At the ML-r²SCAN+rVV10 with HSE06 band edges level, Amm2 La4O4Se3(110) on P-3m1 Ge2Sb2Te5(0001) shows a ΔE_v (La₄O₄Se₃ relative to Ge₂Sb₂Te₅) of -0.4 eV. According to ML-r²SCAN+rVV10 with HSE06 band edges, a film of Ta₂O₅(111) on CuGaSe₂(110) has a ΔE_v (Ta₂O₅ relative to CuGaSe₂) of -3.1 eV. According to ML-r²SCAN+rVV10 with HSE06 band edges, a film of ZnGa₂O₄(110) on ScNiSb(100) has a ΔE_v (ZnGa₂O₄ relative to ScNiSb) of -3.8 eV. At the ML-r²SCAN+rVV10 with HSE06 band edges level, a film of TmN(100) on ScPdSb(110) (remark: 4f levels left out) shows a ΔE_v (TmN relative to ScPdSb) of -1.2 eV.